# Approximate values from a learned model for known or invented materials (not simulated directly)

At the ML-r2SCAN+rVV10 with HSE06 band edges level, a NiSi2(111) contact to 1L BiOI (remark: this method failed a lab check) shows an electron barrier of -0.2 eV.
According to ML-r2SCAN+rVV10 with HSE06 band edges, a HfSiS contact to 1L ZrNCl (remark: this method failed a lab check) has an electron barrier of 0.3 eV.
At the ML-r2SCAN+rVV10 with HSE06 band edges level, a Mo(110) contact to 1L Bi2Te3 (remark: this method failed a lab check) shows an electron barrier of -0.7 eV.
According to ML-r2SCAN+rVV10 with HSE06 band edges, monolayer MoSSe (S side down) on Cd(10-10) (remark: this method failed a lab check) has an electron barrier of 0.3 eV.
At the ML-r2SCAN+rVV10 with HSE06 band edges level, a Cu(100) contact to 1L α-In2Se3 (octahedral In down) (remark: this method failed a lab check) shows an electron barrier of -0.4 eV.
At the ML-r2SCAN+rVV10 with HSE06 band edges level, monolayer HfSe2 on NbS2 (remark: this method failed a lab check) shows an electron barrier of 1.2 eV.
According to ML-r2SCAN+rVV10 with HSE06 band edges, monolayer SnS2 on Pt3Sn(111) (remark: this method failed a lab check) has an electron barrier of 0.2 eV.
According to ML-r2SCAN+rVV10 with HSE06 band edges, an Ir(100) contact to 1L arsenene (remark: this method failed a lab check) has an electron barrier of 1.0 eV.
At the ML-r2SCAN+rVV10 with HSE06 band edges level, a TiS2 contact to 1L SnO (remark: this method failed a lab check) shows an electron barrier of 3.2 eV.
According to ML-r2SCAN+rVV10 with HSE06 band edges, a MoSi2(110) contact to 1L TiS3 (remark: this method failed a lab check) has an electron barrier of 0.2 eV.
At the ML-r2SCAN+rVV10 with HSE06 band edges level, a Pd(110) contact to 1L BiOBr (remark: this method failed a lab check) shows an electron barrier of -0.2 eV.
At the ML-r2SCAN+rVV10 with HSE06 band edges level, a Sn(100) contact to 1L PdS2 (remark: this method failed a lab check) shows an electron barrier of 0.5 eV.